* ordered Bi2Te2.5Se0.5 (R-3m): ML-DFT (r2SCAN) direction-averaged phonon thermal conductivity of the isotopically pure crystal at 300 K from the Boltzmann transport equation with r2SCAN 1.38 W/(m·K)
* ZnTeSeO5 (Cc), for T = 300 K: ML-DFT (r2SCAN) isotopically pure lattice thermal conductivity 1.66 W/(m·K)
* Ga2MoO6 (P42/mnm), for T = 300 K: ML-DFT (r2SCAN) isotopically pure lattice thermal conductivity 5.1 W/(m·K)
* BeBi2HfO6 (R3), for T = 300 K: ML-DFT (r2SCAN) isotopically pure lattice thermal conductivity 1.97 W/(m·K)
* iron(II) thiocyanate (Fe(SCN)2) (C2/m), for T = 300 K: ML-DFT (r2SCAN) isotopically pure lattice thermal conductivity 3.6 W/(m·K)
* Al2Sn2Se5 (C2/m), temperature: 300: ML-r2SCAN+rVV10 direction-averaged phonon thermal conductivity of the isotopically pure crystal at 300 K from the Boltzmann transport equation with r2SCAN 1.30 W/(m·K)
* LiSrMgGaS4 (I-4): ML-DFT (r2SCAN) direction-averaged phonon thermal conductivity of the isotopically pure crystal at 300 K from the Boltzmann transport equation with r2SCAN 2.85 W/(m·K)
* Na4Be3ZnPN3 (Cm): ML-r2SCAN+rVV10 direction-averaged phonon thermal conductivity of the isotopically pure crystal at 300 K from the Boltzmann transport equation with r2SCAN 6.9 W/(m·K)
* CdGaSbS (R3m): ML-r2SCAN+rVV10 direction-averaged phonon thermal conductivity of the isotopically pure crystal at 300 K from the Boltzmann transport equation with r2SCAN 12.7 W/(m·K)
* La2Cu2O5 (Cm), for T = 300 K: ML-DFT (r2SCAN) isotopically pure lattice thermal conductivity 3.18 W/(m·K)
* BaPbOTe (C2/m), for T = 300 K: ML-r2SCAN+rVV10 isotopically pure lattice thermal conductivity 1.35 W/(m·K)
* H17IrC14O5 (I-4c2): ML-DFT (r2SCAN) direction-averaged phonon thermal conductivity of the isotopically pure crystal at 300 K from the Boltzmann transport equation with r2SCAN 1.23 W/(m·K)
* BaLu2CdPdS5 (Cm), for T = 300 K: ML-r2SCAN+rVV10 isotopically pure lattice thermal conductivity 1.37 W/(m·K)
* Cs2NiP2 (Cmcm), for T = 300 K: ML-DFT (r2SCAN) isotopically pure lattice thermal conductivity 0.96 W/(m·K)
* Ac2PdO4 (P4/ncc), for T = 300 K: ML-DFT (r2SCAN) isotopically pure lattice thermal conductivity 6.7 W/(m·K)
* Cs2SrH4 (I4/mmm), at 300 K: ML-DFT (r2SCAN) isotopically pure lattice thermal conductivity 2.62 W/(m·K)